These calculated values have been blurred a little, so none is exact.

Our approximate r²SCAN+rVV10 estimate of the interfacial work of separation for TaN(10-10) [P-6m2]/CuNbO3(110) (remark: this method failed a lab check: work of separation) is about 2.24 J/m2.
Within approximate r2SCAN, the peak energy of the highest guest-atom jump for F migration by the vacancy mechanism in GeO2 (P3121, α-quartz, on O's site, paired with a vacancy of O, charge +3) (remark: The guest and the vacancy have formal charges of one sign, so they may repel, and be kept together only by the definition; In r2SCAN a form with the empty site further from the guest, or the host further rearranged, lies up to 0.2 eV below the lowest compact form) comes to 2.19 eV.
Evaluating the association energy (neutral pair from neutral constituents, positive means attraction) for a sodium–boron defect pair (Na_Mg–B_Mg) in Mg1 O1 with approximate HSE06 gives 6.23 eV.
System: Re solute in Cu at 650 K; functional: approximate r2SCAN; most negative segregation energy: -0.2 eV.
We report the approximate r2SCAN charge-state transition level (2+/−) referenced to the VBM for Hf on Zr's site next to N on O's site in monoclinic ZrO2 (P21/c) as about 0.15 eV.
The approximate r2SCAN value of the E_form(vacancy) for gold-vacancy-assisted migration of gold-site zirconium in Au is about 0.68 eV.
The approximate r²SCAN+rVV10 with HSE06 band edges result for the conduction band offset ΔEc (positive if lower in MoS2) of an arsenene/MoS2 van der Waals heterostructure is 0.28 eV.
For a zirconium–tin defect pair (Zr_Si–Sn_Si) in quartz (SiO2) (No. 154), the association energy (p-type limit, EF = Ev, positive means attraction) at the approximate HSE06 level of theory is about 0.5 eV.
